Machine-learning estimates, not calculations

wurtzite AlN in P63mc, substitutional As on the N site paired with Sc substituting for Al at nearest-neighbour distance by ML-predicted HSE06 => reaction energy gain for As_N(+1) + Sc_Al(0) → As_N–Sc_Al(+1) 0.17 eV
HfZrO4 in Pc, substitutional titanium on the hafnium sublattice beside tantalum in place of one zirconium atom, an ordered alloy by ML-predicted HSE06 (remark: shallow levels aren't counted) => transition level above valence band (0/-1) 4.82 eV
diamond cubic Si, Be at an interstitial site directly beside Au on the Si sublattice by surrogate HSE06 (remark: shallow levels aren't counted) => +1/0 level relative to the VBM 0.48 eV
bulk 2H-MoS2, In on the Mo sublattice and Ag on the Mo sublattice on neighbouring sites by ML-estimated HSE06 => binding energy of the pair in charge state -2 0.29 eV